Estimates, from a fitted model

Columns: ML-estimated volume per atom V₀ [Å³]; ML-estimated formation energy [eV/atom]; ML-estimated bulk modulus [gigapascals]
Na0.98Al0.84Co0.16O2, 12.4 -2.70 90
Tb2Nb3Ge12RuPt12, 16.5 -0.59 180
Pr3Si2Se8Cl, 26 -1.53 48
Eu(AuP)2, 19.6 -0.65 80
CdFeH4NF6, 10.6 -1.75 45
RbBa4As3, 38 -1.08 27
Gd0.2Y0.8N, 14.7 -1.91 170
Sr8CoGe13, 25 -0.56 50
SrCaBi, 35 -0.92 36
YCu3(OH)6Br3, 12.8 -1.30 41
Mn2GeW, 13.3 -0.12 160
H5IO2, 13.3 -0.83 13
NaGdMoO5, 14.2 -2.68 72
RbTbH2S2O9, 13.3 -2.09 39
MnIn, 18.1 -0.02 64
CsSrCO3F, 17.6 -2.64 47
KLiN2O6, 13.0 -1.03 23
Rb5Te3 [I4/mcm, #140], 43 -1.13 16
ErAgSe, 22 -1.14 76
Na3LiNbPO7, 12.2 -2.58 59
CdTeH8SC4Cl, 13.6 -0.11 12
KPMn5O11F, 11.8 -2.24 100
V2In2AuO, 16.1 -0.74 120
Sb7Ni20, 12.9 -0.25 170
Zr3ZnS, 19.1 -0.95 120
Nd21Fe8Ir7C12, 19.5 -0.45 100
Ba4GdB3O10, 15.2 -3.20 80
K2MgGe2O6, 14.5 -2.26 66
CeInAg, 25 -0.46 63
AlF2, 13.5 -3.18 33
ErMgAsO, 17.7 -2.29 90
Na2ZnSe2O8, 13.6 -1.38 41